Estimates, from a fitted model

Each compound, then its ML-estimated band gap energy [eV]
Mn0.092Mg0.828Fe2S4 = 0.78
RbCdI2.3Cl0.7 = 3.24
K3Nb2Se11P = 1.58
As0.3Cr1.7S3 = 1.00
FeCs0.05Te1.83 = 0.29
Pmn2_1 Cu1.92Zn0.9016Sr0.0784Ge0.18Si0.85Se4 = 2.02
Lu2FeMoO6 = 0.84
Sc4InBTe9 = 0.52